Within ML-HSE06 with spin–orbit coupling, AlAs0.5Sb0.5/Zn0.75Mg0.25Se0.6875Te0.3125 on Zn0.875Cd0.125Se(001) (remark: this method failed a lab check) is found to have an electron barrier from AlAs0.5Sb0.5 into Zn0.75Mg0.25Se0.6875Te0.3125 of 0.0 eV.

Within ML-HSE06 with spin–orbit coupling, a Zn0.5Mg0.5Se0.5Te0.5/Hg0.125Zn0.875S0.375Te0.625 heterostructure, strained to InP (001) (remark: this method failed a lab check) is found to have an electron barrier from Zn0.5Mg0.5Se0.5Te0.5 into Hg0.125Zn0.875S0.375Te0.625 of -0.4 eV.

Within ML-HSE06 with spin–orbit coupling, Zn0.5625Cd0.4375Se/Hg0.3125Cd0.5625Mg0.125S on Ge(110) (remark: this method failed a lab check) is found to have an electron barrier from Zn0.5625Cd0.4375Se into Hg0.3125Cd0.5625Mg0.125S of -0.6 eV.

an In0.5Ga0.5As0.9375P0.0625/InAlP (In fraction 0.8125) heterostructure, strained to GaP (001) was studied in ML-HSE06 with spin–orbit coupling (remark: this method failed a lab check), where its electron barrier from In0.5Ga0.5As0.9375P0.0625 into In0.8125Al0.1875P equals 0.2 eV.

an InGaAs (In fraction 0.4375)/InAlP (In fraction 0.3125) heterostructure, strained to GaP (001) was studied in ML-HSE06 with spin–orbit coupling (remark: this method failed a lab check), where its electron barrier from In0.4375Ga0.5625As into In0.3125Al0.6875P equals 0.1 eV.

Within ML-HSE06 with spin–orbit coupling, an In0.0625Al0.5625Ga0.375As0.9375P0.0625/InAlAs (In fraction 0.625) heterostructure, strained to InP (110) (remark: this method failed a lab check) is found to have an electron barrier from In0.0625Al0.5625Ga0.375As0.9375P0.0625 into In0.625Al0.375As of -0.2 eV.

Within ML-HSE06 with spin–orbit coupling, In0.8125Ga0.1875As0.875Sb0.125/In0.3125Al0.25Ga0.4375As0.3125Sb0.6875 on GaP(001) (remark: this method failed a lab check) is found to have an electron barrier from In0.8125Ga0.1875As0.875Sb0.125 into In0.3125Al0.25Ga0.4375As0.3125Sb0.6875 of 0.4 eV.

Within ML-HSE06 with spin–orbit coupling, an In0.0625Al0.625Ga0.3125N/InGaN (In fraction 0.1875) heterostructure, strained to GaN (0001) (remark: this method failed a lab check) is found to have an electron barrier from In0.0625Al0.625Ga0.3125N into In0.1875Ga0.8125N of -1.0 eV.

In0.3125Al0.6875As0.375Sb0.625/Al0.8125Ga0.1875As0.3125Sb0.6875 on InP(001) was studied in ML-HSE06 with spin–orbit coupling (remark: this method failed a lab check), where its electron barrier from In0.3125Al0.6875As0.375Sb0.625 into Al0.8125Ga0.1875As0.3125Sb0.6875 equals 0.0 eV.

Within ML-HSE06 with spin–orbit coupling, In0.875Ga0.125P/In0.4375Al0.5625As on In0.375Al0.625As(001) (remark: this method failed a lab check) is found to have an electron barrier from In0.875Ga0.125P into In0.4375Al0.5625As of 0.3 eV.

In0.25Ga0.75As0.125Sb0.875/MgS on GaSb(110) was studied in ML-HSE06 with spin–orbit coupling (remark: this method failed a lab check), where its electron barrier from In0.25Ga0.75As0.125Sb0.875 into MgS equals 0.4 eV.

a Hg0.5Zn0.3125Mg0.1875Te/CdMgTe (Cd fraction 0.75) heterostructure, strained to MgSe0.1875Te0.8125 (110) was studied in ML-HSE06 with spin–orbit coupling (remark: this method failed a lab check), where its electron barrier from Hg0.5Zn0.3125Mg0.1875Te into Cd0.75Mg0.25Te equals 0.6 eV.

Within ML-HSE06 with spin–orbit coupling, ZnS0.5Te0.5/GaAs0.6875P0.3125 on GaAs(001) (remark: this method failed a lab check) is found to have an electron barrier from ZnS0.5Te0.5 into GaAs0.6875P0.3125 of -0.3 eV.

an In0.4375Ga0.5625As0.9375Sb0.0625/GaAsSb (Sb fraction 0.8125) heterostructure, strained to ZnTe (001) was studied in ML-HSE06 with spin–orbit coupling (remark: this method failed a lab check), where its electron barrier from In0.4375Ga0.5625As0.9375Sb0.0625 into GaAs0.1875Sb0.8125 equals 0.6 eV.

Within ML-HSE06 with spin–orbit coupling, an In0.1875Al0.125Ga0.6875As/GaAsP (P fraction 0.75) heterostructure, strained to In0.0625Al0.9375P (001) (remark: this method failed a lab check) is found to have an electron barrier from In0.1875Al0.125Ga0.6875As into GaAs0.25P0.75 of 0.2 eV.

a Cd0.875Mg0.125S0.5Se0.5/AlSb heterostructure, strained to CdS0.5Se0.5 (001) was studied in ML-HSE06 with spin–orbit coupling (remark: this method failed a lab check), where its electron barrier from Cd0.875Mg0.125S0.5Se0.5 into AlSb equals 1.0 eV.

Within ML-HSE06 with spin–orbit coupling, an In0.25Al0.625Ga0.125As/In0.8125Ga0.1875As0.625P0.375 heterostructure, strained to InP (001) (remark: this method failed a lab check) is found to have an electron barrier from In0.25Al0.625Ga0.125As into In0.8125Ga0.1875As0.625P0.375 of -0.7 eV.

Within ML-HSE06 with spin–orbit coupling, an In0.25Ga0.75As0.25Sb0.75/CdSe heterostructure, strained to GaSb (001) (remark: this method failed a lab check) is found to have an electron barrier from In0.25Ga0.75As0.25Sb0.75 into CdSe of -0.3 eV.

Within ML-HSE06 with spin–orbit coupling, GaSb/In0.75Ga0.25As on InP(001) (remark: this method failed a lab check) is found to have an electron barrier from GaSb into In0.75Ga0.25As of -1.0 eV.

Within ML-HSE06 with spin–orbit coupling, Si0.46875Ge0.46875Sn0.0625/Si0.5Ge0.5 on Si0.25Ge0.75(001) (remark: this method failed a lab check) is found to have an electron barrier from Si0.46875Ge0.46875Sn0.0625 into Si0.5Ge0.5 of -0.1 eV.

AlAs0.5Sb0.5/In0.8125Al0.1875As0.9375P0.0625 on InP(001) was studied in ML-HSE06 with spin–orbit coupling (remark: this method failed a lab check), where its electron barrier from AlAs0.5Sb0.5 into In0.8125Al0.1875As0.9375P0.0625 equals -0.8 eV.

Within ML-HSE06 with spin–orbit coupling, an InGaAs (In fraction 0.3125)/SiGe (Ge fraction 0.96875) heterostructure, strained to InP (001) (remark: this method failed a lab check) is found to have an electron barrier from In0.3125Ga0.6875As into Si0.03125Ge0.96875 of 0.1 eV.

Within ML-HSE06 with spin–orbit coupling, Mg0.125Zn0.875O/GaN on GaN(0001) (remark: this method failed a lab check) is found to have an electron barrier from Mg0.125Zn0.875O into GaN of 0.2 eV.

Within ML-HSE06 with spin–orbit coupling, an InGaAs (In fraction 0.0625)/Al0.25Ga0.75As0.4375P0.5Sb0.0625 heterostructure, strained to Ge (110) (remark: this method failed a lab check) is found to have an electron barrier from In0.0625Ga0.9375As into Al0.25Ga0.75As0.4375P0.5Sb0.0625 of 0.4 eV.

a HgCdS (Hg fraction 0.6875)/In0.625Al0.0625Ga0.3125As heterostructure, strained to GaP (001) was studied in ML-HSE06 with spin–orbit coupling (remark: this method failed a lab check), where its electron barrier from Hg0.6875Cd0.3125S into In0.625Al0.0625Ga0.3125As equals 0.8 eV.

an AlAsP (P fraction 0.6875)/AlAs heterostructure, strained to GaAs (110) was studied in ML-HSE06 with spin–orbit coupling (remark: this method failed a lab check), where its electron barrier from AlAs0.3125P0.6875 into AlAs equals 0.2 eV.

Hg0.4375Cd0.5625S0.6875Se0.3125/AlSb on GaSb(001) was studied in ML-HSE06 with spin–orbit coupling (remark: this method failed a lab check), where its electron barrier from Hg0.4375Cd0.5625S0.6875Se0.3125 into AlSb equals 1.5 eV.

Within ML-HSE06 with spin–orbit coupling, an InGaAs (In fraction 0.375)/InP heterostructure, strained to GaSb (001) (remark: this method failed a lab check) is found to have an electron barrier from In0.375Ga0.625As into InP of 0.4 eV.

Within ML-HSE06 with spin–orbit coupling, a Ge/InPSb (Sb fraction 0.125) heterostructure, strained to Ge0.875Sn0.125 (001) (remark: this method failed a lab check) is found to have an electron barrier from Ge into InP0.875Sb0.125 of 0.0 eV.

an InGaAs (In fraction 0.25)/Al0.0625Ga0.9375As0.5Sb0.5 heterostructure, strained to GaSb (001) was studied in ML-HSE06 with spin–orbit coupling (remark: this method failed a lab check), where its electron barrier from In0.25Ga0.75As into Al0.0625Ga0.9375As0.5Sb0.5 equals 0.4 eV.

Within ML-HSE06 with spin–orbit coupling, a GaP/In0.625Al0.1875Ga0.1875P heterostructure, strained to ZnSe (001) (remark: this method failed a lab check) is found to have an electron barrier from GaP into In0.625Al0.1875Ga0.1875P of 0.1 eV.

Within ML-HSE06 with spin–orbit coupling, an InAsP (P fraction 0.875)/GaSb heterostructure, strained to GaAs0.25Sb0.75 (001) (remark: this method failed a lab check) is found to have an electron barrier from InAs0.125P0.875 into GaSb of 0.6 eV.